Calculated results with some random noise added

{"formula": "rhombohedral LaAlO3", "case": "nearest-neighbour configuration of the Sr_La substitutional defect and an empty La lattice site", "xc": "approximate HSE06", "remark": "Sr_La–v_La(-2) has rearranged away from the named sites; the host may rearrange around Sr_La–v_La(-2)", "distance of the -2/-3 level below the conduction band [eV]": 4.14}
{"formula": "CuAu-type InGaAs2", "case": "Sn_In-V_In pair, an ordered alloy", "xc": "approximate HSE06", "remark": "Sn_In–v_In can rearrange into a lower defect", "-1/-2 thermodynamic level below the CBM [eV]": 0.61}
{"formula": "2H-MoS2", "case": "Nb_Mo-P_S pair", "xc": "approximate HSE06", "transition level below conduction band (-1/-2) [eV]": 0.68}
{"formula": "zircon-type HfSiO4", "case": "Si on Hf's site next to a vacancy of Hf", "xc": "approximate HSE06", "remark": "the host may rearrange around Si_Hf–v_Hf(+1)", "ε(+1/0) measured down from the conduction band edge [eV]": 6.23}
{"formula": "hexagonal La2O3", "case": "C replacing an O atom", "xc": "approximate HSE06", "transition level below conduction band (0/-1) [eV]": 2}
{"formula": "monoclinic HfO2", "sg": "P21/c", "case": "single Sr atom replacing Hf as a nearest neighbour of Y substituting for Hf", "xc": "approximate HSE06", "remark": "the host may rearrange around Sr_Hf–Y_Hf(0); the host may rearrange around Sr_Hf–Y_Hf(-1)", "CBM-referenced depth of ε(0/-1) [eV]": 6.02}
{"formula": "alpha-quartz SiO2", "case": "complex of a single C atom replacing O and B at a site normally held by Si at nearest-neighbour separation", "xc": "approximate HSE06", "E_C − ε(+1/0) [eV]": 4.63}
{"formula": "hexagonal GeO2", "case": "Al_Ge-H_i pair", "xc": "approximate HSE06", "CBM-referenced depth of ε(+1/0) [eV]": 4.74}
{"formula": "wurtzite ZnO", "case": "nearest-neighbor pair of a Sn atom occupying a Zn site and Al replacing a Zn atom", "xc": "approximate HSE06", "transition level below conduction band (+3/+1) [eV]": 0.1}
{"formula": "monoclinic ZrO2", "case": "Al substituting for Zr paired with an extra, interstitial H atom", "xc": "approximate HSE06", "energy of the 0/-2 transition below the conduction band bottom [eV]": 0.59}
{"formula": "β-Ga2O3", "sg": "C2/m", "case": "In_Ga-O_i complex", "xc": "approximate HSE06", "0/-2 thermodynamic level below the CBM [eV]": 1.05}
{"formula": "tetragonal SnO", "case": "substitutional Ga on the Sn site immediately neighbouring an empty O lattice site", "xc": "approximate HSE06", "ε(+1/-1) measured down from the conduction band edge [eV]": 0.51}